Estimates for ideal, clean interfaces

Task: estimate the ML-estimated r²SCAN+rVV10 result for a film of CuTe(001) [Pmmn] on FeAl6(111) [Cmcm].
Answer: work of separation 0.47 J/m²

Task: estimate the ML-estimated r²SCAN+rVV10 result for a film of ScB12(110) [Fm-3m] on Cu(100) [Fm-3m].
Answer: work of separation 3.81 J/m²

Task: estimate the ML-estimated r²SCAN+rVV10 result for a film of SnSe2(0001) [P-3m1] on BaZnO2(10-10) [P3_121].
Answer: work of separation 0.38 J/m²

Task: estimate the ML-estimated r²SCAN+rVV10 result for a film of Ta2B(001) [I4/mcm] on LiI(110) [Fm-3m] (remark: this method failed a lab check: work of separation).
Answer: work of separation 0.76 J/m²

Task: estimate the ML-estimated r²SCAN+rVV10 result for a film of Pr2O2S(0001) [P-3m1] on LaOCl(001) [P4/nmm].
Answer: work of separation 0.41 J/m²

Q: What does ML-estimated r²SCAN+rVV10 give for a film of CoGe(100) [C2/m] on ScNbO4(110) [P2/c] (remark: this method failed a lab check: work of separation)?
A: The work of separation is 1.09 J/m².

Task: estimate the ML-estimated r²SCAN+rVV10 result for a film of Ti2Se(010) [Pnnm] on GeTe(11-20) [R3m] (remark: this method failed a lab check: work of separation).
Answer: work of separation 2.09 J/m²

Task: estimate the ML-estimated r²SCAN+rVV10 result for Fd-3m LaRh2(111) on Fm-3m MgSe(100) (remark: this method failed a lab check: work of separation).
Answer: work of separation 1.4 J/m²

Q: What does ML-estimated r²SCAN+rVV10 give for the Ca(111)/VC(110) interface (remark: this method has passed no lab check, and failed one on pairs that react)?
A: The work of separation is 3.17 J/m².

Task: estimate the ML-estimated r²SCAN+rVV10 result for P63/mcm Sc5Si3(10-10) on Ia-3 La2O3(110) (remark: this method failed a lab check: work of separation).
Answer: work of separation 1.86 J/m²

Task: estimate the ML-estimated r²SCAN+rVV10 result for a film of Ti2AlN(10-10) [P6_3/mmc] on RbHoO2(0001) [R-3m] (remark: this method failed a lab check: work of separation).
Answer: work of separation 0.47 J/m²

Q: What does ML-estimated r²SCAN+rVV10 give for the In(101)/NiSi2(111) interface (remark: this method has passed no lab check, and failed one on pairs that react)?
A: The work of separation is 1.39 J/m².